Y8Co7 (No. 225), neutral vacant Co site (VCo), Co-rich; ML-r²SCAN; formation enthalpy: 0.5 eV
Ir2Ga (No. 225); ML-r²SCAN; bulk modulus K: 264 GPa
SrNiIr (Imma), (103) surface; ML-r2SCAN+rVV10; work function Φ: 3.1 eV
amorphous GeTeSe (atomic ratio Ge:Te:Se = 17:11:72); an ML model of a learned potential; specific mass: 4.2 g/cm³
ScInHfS5 (No. 12); ML-r2SCAN+rVV10; bulk modulus K: 40 GPa
Sc3Nb3Ru8Sn2 (No. 221); ML-r2SCAN+rVV10; modulus of elasticity in shear: 111 GPa
amorphous In–Hf–O (23.5 at.% In, 13.8 at.% Hf and 62.8 at.% O); ML-r2SCAN+rVV10 (remark: a learned potential made the glass); Young's modulus (Y): 119 GPa
MnCrAsO6 (No. 102); ML-r2SCAN+U (remark: without LO-TO splitting); highest phonon wavenumber at q = 0 (without LO–TO splitting): 818 1/cm